| formula | space group | case | functional | specific surface energy [J m⁻²] |
|---|---|---|---|---|
| Al2Sn2O7 | C2/c | (31-1) surface | ML-r2SCAN+U | 1.2 |
| BaCa3C4O12 | R3 | (0001) slab | ML-r2SCAN | 0.6 |
| TmYBi2 | I41/amd | (114) surface | ML-r2SCAN | 0.6 |
| Zn3Rh4P | Im-3m | (211) slab | ML-r2SCAN | 1.8 |
| AlCe3 | Cmcm | (100) slab | ML-r2SCAN | 1.0 |
| Pd5MnSi | P4/mmm | (110) slab | ML-r2SCAN+rVV10 | 2.0 |
| Si3C | P-4m2 | (001) slab | ML-r2SCAN+rVV10 | 1.3 |
| Zn10Te8Pt8WO53 | P312 | (0001) surface | ML-r2SCAN | 0.7 |
| HfO6Sn | Fm-3m | (110) slab | ML-r2SCAN | 0.7 |
| Ir2BiO7 | Fmm2 | (133) slab | ML-r2SCAN+rVV10 | 1.2 |
| CoGeTe3 | R-3 | (01-12) slab | ML-r2SCAN | 0.3 |
| Mg4B4O | P-3m1 | (0001) slab | ML-r2SCAN | 1.0 |
| BaLa2 | P21/m | (111) surface | ML-r2SCAN+rVV10 | 0.6 |
| FeTiGe2 | P4/nmm | (001) slab | ML-r2SCAN | 1.4 |
| Ir3OsLu2 | P63/mmc | (10-13) slab | ML-r2SCAN | 2.3 |
| gamma-AlLiO2 | - | (101) slab | ML-r2SCAN | 1.5 |
| Bi3OsO7 | Pnma | (001) surface | ML-r2SCAN | 0.5 |
| Ta2Te2Se | P21/m | (10-1) slab | ML-r2SCAN+rVV10 | 0.3 |
| Hg5K16Se8 | P4/mmm | (101) slab | ML-r2SCAN | 0.2 |
| Bi5PS6 | C2/m | (100) surface | ML-r2SCAN+rVV10 | 0.3 |
| ZnRhNiV | P4mm | (001) slab | ML-r2SCAN | 1.9 |
| IrU2 | C2/m | (131) slab | ML-r2SCAN | 1.5 |
| ScCsP2Se6 | P312 | (2-1-12) slab | ML-r2SCAN+rVV10 | 0.3 |
| HfMg2O3 | Pnma | (100) slab | ML-r2SCAN | 1.1 |
| Sn2OIF | P21 | (100) slab | ML-r2SCAN | 0.1 |
| Sr6Li13Ta3Mo2N16 | P222 | (211) surface | ML-r2SCAN | 1.0 |
| PbBaGe2O6 | I4mm | (114) slab | ML-r2SCAN | 0.8 |
| N | Pnma | (010) surface | ML-r2SCAN+rVV10 | 0.1 |
| Li4Cd3Ga | P-4m2 | (001) surface | ML-r2SCAN | 0.8 |
| RuP | Pnma | (011) surface | ML-r2SCAN | 1.3 |
| V4CaSe8 | F-43m | (110) slab | ML-r2SCAN+rVV10 | 0.5 |
| Al2Cu7O10 | P42/mcm | (110) slab | ML-r2SCAN | 1.1 |